Estimated by a model fitted to DFT

ML-r2SCAN gives the H_Si–V_Si complex in the +1 charge state in 3C-SiC a diffusion barrier of 4.23 eV.
ML-predicted r2SCAN gives interstitial Bi, q = +5 in InGaZnO4 in P2/m (ordered crystalline) a migration barrier of 2.09 eV.
estimated r2SCAN predicts that P hopping via vacancies in In2O3 in Ia-3 (bixbyite, on In's site, paired with a vacancy of In, charge -3) has a migration barrier of 2.28 eV.
ML-predicted r2SCAN predicts that Pt atom at an interstitial site in charge state +1 in Si (diamond-cubic) has an energy barrier for diffusion (excluding formation) of 0.33 eV.
estimated r2SCAN gives the N interstitial in the -3 charge state in HfO2 in Pca21 (polar orthorhombic) a migration energy of 1.32 eV.
surrogate HSE06 predicts that Br migration by the interstitial mechanism in ZrSiO4 in I41/amd (zircon-type, charge +1) has an energy barrier for diffusion (excluding formation) of 0.28 eV.
estimated HSE06 predicts that interstitial Br atoms in the +1 charge state in GeO2 in P42/mnm (rutile) has a migration enthalpy of 0.6 eV.
surrogate r2SCAN predicts that the +2 state of Ge_i in orthorhombic YF3 has a migration barrier of 1.38 eV.
ML-estimated r2SCAN predicts that mobile interstitial Ni in the +2 charge state in WSe2 (bulk 2H) has a migration energy of 1.12 eV.
ML-predicted HSE06 gives the 0 state of Si_Zn–V_Zn pair in ZnSe in F-43m (zinc-blende) a migration enthalpy of 2.01 eV.
ML-predicted r2SCAN gives Cr migration by the interstitial mechanism in Cu2O in Pn-3m (cuprite, charge +3) a migration barrier of 0.76 eV.
estimated r2SCAN gives the Re_Si-V_Si pair in CoSi2 in Fm-3m (fluorite-type) an energy barrier for diffusion (excluding formation) of 2.32 eV.